Rough figures, taken from calculations and perturbed at random.

For the shift in the Schottky barrier for electrons for In for Si in plane 1 (site 3, with 2 Ti and 3 Si as neighbours) at a contact of amorphous Ti0.50Si0.50 on Si, sample 10, the approximate r²SCAN (VASP, relaxed) value is 0.04 eV.
Approximate DFT (r2SCAN) activation barrier for 3D migration (upper bound) for Au_i migration in monoclinic zirconium oxide (P2_1/c, #14, +3 charge state): about 3.7 eV.
With approximate hybrid DFT (HSE06), the Ec − ε(2+/+) for V_O-F_O in o-hafnium dioxide (Pca2_1, #29) is 2.35 eV.
For reference, the approximate hybrid DFT (HSE06) binding energy of the complex for neutral defects (positive if bound) for N_Ge-Al_Ge in germanium is about 1.46 eV.
We consider Sn_i migration in bixbyite scandium(III) oxide (Ia-3, #206, +4 charge state), for which the approximate DFT (r2SCAN) barrier to long-range migration in three dimensions is 2.32 eV.
For a Σ5(210) grain boundary in Cu with C at interstitial site 2 (2-fold supercell), we find the approximate r²SCAN (Ansatz, on a learned potential's structure, coarse mesh) segregation energy per defect to be -1.21 eV.
For a film of VPd2 on Si(110) (remark: this method failed its lab check), the approximate r²SCAN with HSE06 band edges n-type Schottky barrier is 0.7 eV.
Going by approximate r²SCAN+rVV10, the ideal work of separation for Mo2N(001) (I4_1/amd) deposited on Mg3Sb2(10-11) (P-3m1) (remark: this method failed a lab check: work of separation) should be 1.3 J m-2.
Based on approximate DFT (r2SCAN), the interfacial segregation energy (Si bulk reference) for interfacial Li_i in Si0.5Ge0.5/Si(110) (sheet concentration of 1.19×10¹⁴ atoms/cm²) (remark: the alloy is an ordered stand-in) is estimated at about 0.00 eV.
